A fitted model's guesses (not simulated directly):

| Crystal | Space group | Case | Theory | Remark | Result |
|---|---|---|---|---|---|
| Rb₂TaAgS₄ | Fddd | - | ML-r2SCAN+rVV10 | - | conduction-band effective mass 2.56 m_0 |
| La₄Hf₂₁Zr₃P₁₆ | Cmcm | - | ML-DFT (r2SCAN) | - | formation energy from the elements -1.22 eV/atom |
| Tl in Ag at 850 K | - | - | ML-DFT (r2SCAN) | - | GB segregation free energy -0.23 eV |
| β-Al1.25In0.25Ga0.5O3/β-Al1.5Ga0.5O3 on β-Al0.5Ga1.5O3(−201) | - | - | an ML model of a dielectric-dependent hybrid + spin-orbit coupling | this method failed a lab check | ΔE_v (first layer relative to the second layer) 0.33 eV |
| Ca₂ZnN₂ (001)/ZnO (112̄0) junction, fit 2 | - | - | ML-r2SCAN+rVV10 with HSE06 band edges | - | ΔE_v (film relative to the substrate) 1.78 eV |
| AgCl (100)/ZnP₂ (001) junction | - | - | ML-r2SCAN+rVV10 with HSE06 band edges | - | ΔE_v (film relative to the substrate) -0.71 eV |
| ScB₂In | Pmma | neutral In-site vacancy, indium-rich environment | ML-DFT (r2SCAN) | - | formation enthalpy 0.50 eV |
| Mg2NiWO6 | R3 | (01-12) surface, from the bulk band edges | ML-DFT (r2SCAN) | - | IP 6.25 eV |
| NiSc₃O₆ | R3 | - | ML-r2SCAN+U | without LO-TO splitting | ω_max(Γ) 641 cm-1 |
| YTi6Ge6 | P6/mmm | - | ML-DFT (r2SCAN) | - | plasma frequency 2.51 eV |
| Al₀.₈₁₂₅Ga₀.₁₈₇₅N/ZnO heterostructure grown on ZnO(101̄0) | - | - | ML-HSE06 + spin-orbit coupling | this method failed a lab check | ΔE_c (second layer relative to the first layer) -1.13 eV |
| BaSb₂O₄ (302) surface | Pnma | - | ML-r2SCAN+rVV10 | - | surface energy 0.38 J m-2 |
| a-Ge₁₄As₆₀Te₁₉Se₇ (at.%) | - | - | ML-DFT (r2SCAN) | a learned potential made the glass | static relative permittivity 17.9 |
| a-Zr₀.₅₂Mg₀.₄₈O₀.₆₅₂N₀.₅₇₈ | - | - | ML-DFT (r2SCAN) | a learned potential made the glass | static relative permittivity 21.0 |
| LaTe3 | P-3m1 | - | ML-DFT (r2SCAN) | - | resistivity ρ at 300 K 52 uOhm cm |
| NbAu₂/InAlAs₂ (001) contact | - | - | ML-DFT (r2SCAN) | - | interfacial energy γ 1.00 J m-2 |